(1 0 0)-oriented SrCu2S2 surface [Pnma]; ML-r2SCAN; occupied surface-state energy referenced to the valence band top: 0.414 eV
MoO(CrO4) [Pna21], (1 3 0) facet; ML-r²SCAN+U; occupied surface-state energy referenced to the valence band top: 0.384 eV
ScOF (scandium oxyfluoride) [P21/c], (1 0 -1) facet; ML-r2SCAN; occupied surface-state energy referenced to the valence band top: 0.213 eV
(1 1 0)-oriented Fr3CsK2Sc2F12 surface [Fm-3m]; ML-r²SCAN+U; occupied surface-state energy referenced to the valence band top: 0.548 eV
(1 0 0)-oriented MgCaO2 surface [C2/m]; ML-r2SCAN; occupied surface-state energy referenced to the valence band top: 0.163 eV
(0 0 1)-oriented AgCoF5 surface [C2/c]; ML-r²SCAN+U; occupied surface-state energy referenced to the valence band top: 0.227 eV
(1 0 -1)-oriented Ca3Po2O7 surface [P21/c]; ML-r2SCAN; occupied surface-state energy referenced to the valence band top: 0.192 eV
(1 0 0)-oriented Al2TeS2 surface [I41md]; ML-r²SCAN+rVV10; occupied surface-state energy referenced to the valence band top: 0.190 eV